A fitted model's guesses for materials that may not exist (not first-principles results).

With an ML model of the study of a defect (r2SCAN, against HSE06's band edges, with one trapped carrier's self-interaction removed), we obtain for the point defect H_i in TiO2 (titanium dioxide) [Pbca] (remark: further charges may be stable) a defect formation energy at mid-gap under the most favorable growth conditions of -0.37 eV. With an ML model of the study of a defect (r2SCAN, against HSE06's band edges), we obtain for the point defect Sr_Ag in CdAg2SiS4 [I-42m] (remark: further charges may be stable) a defect formation energy at mid-gap under the most favorable growth conditions of 1.34 eV.